Estimated by a model fitted to DFT

| crystal | method | ideal work of separation (W_sep) [J/m^2] |
|---|---|---|
| H-phase Ti₂AlN(0001)/hexagonal TaB₂(0001) | surrogate r2SCAN+rVV10 | 7.2 |